According to ML-r2SCAN, monoclinic Th3HfO8 (P21/c, #14) has an electronic permittivity by r2SCAN of 4.54. According to ML-r2SCAN, monoclinic Ra2HfTiO6 (P21/m, #11) has an electronic permittivity of 4.81. At the ML-HSE06 level, monoclinic Mg2Si5N8 (Cc, #9) shows an electronic permittivity of 3.86. At the ML-r2SCAN+U and HSE06 level, monoclinic In2CoCrO6 (P21/c, #14) shows an electronic permittivity of 5.47. According to ML-r2SCAN, rhombohedral Y27Te7RhCl7O33 (R3m, #160) has an electronic permittivity of 5.44. According to ML-HSE06, BaCa2(AsO4)2 (R-3m) has an electronic permittivity of 3.16. According to ML-r2SCAN, hexagonal SrGaAsO (P63mc, #186) has an electronic permittivity of 6.91. According to ML-r2SCAN, orthorhombic BaSnZrTiO6 (Imm2, #44) has an electronic permittivity by r2SCAN of 5.43. According to ML-HSE06, monoclinic Ga2MgAl4HfO12 (Pm, #6) has an electronic permittivity of 3.36. According to ML-r2SCAN, triclinic RaGaBS4 (P-1, #2) has an electronic permittivity by r2SCAN of 4.58. At the ML-HSE06 level, monoclinic ZnFeGe2O6 (P21/c, #14) shows an electronic permittivity of 3.51. At the ML-HSE06 level, monoclinic Cr2Si2O7 (C2/m, #12) shows an electronic permittivity of 3.53. At the ML-r2SCAN+U and HSE06 level, triclinic PtAlF7 (P1, #1) shows an electronic permittivity of 2.51. According to ML-r2SCAN+U and HSE06, monoclinic Nb18TlV13O43 (C2, #5) has an electronic permittivity of 7.93. According to ML-HSE06, monoclinic BaSrGa2Se5 (P21/c, #14) has an electronic permittivity of 5.61. At the ML-r2SCAN level, orthorhombic C6H5AgN2S (P212121, #19) shows an electronic permittivity of 3.34. At the ML-HSE06 level, tetragonal Fe2Te2Se (I-4m2, #119) shows an electronic permittivity of 10.5. At the ML-HSE06 level, monoclinic Ca8SCl6OF6 (Pc, #7) shows an electronic permittivity of 2.84. According to ML-r2SCAN and r2SCAN+rVV10, monoclinic Mn2ZnSe3 (Cc, #9) has an electronic permittivity of 6.04. At the ML-r2SCAN level, rhombohedral LiLaO2 (R-3m, #166) shows an electronic permittivity by r2SCAN of 3.68. At the ML-r2SCAN level, NiTiSb2O8 (Cmmm) shows an electronic permittivity by r2SCAN of 5.03. According to ML-HSE06, Na2Sc2RuH8 (Pbam) has an electronic permittivity of 5.32. According to ML-HSE06, trigonal Th3Te4O2 (P31m, #157) has an electronic permittivity of 8.2. According to ML-r2SCAN, triclinic Na2Lu4Ge8NbN17 (P1, #1) has an electronic permittivity by r2SCAN of 5.65.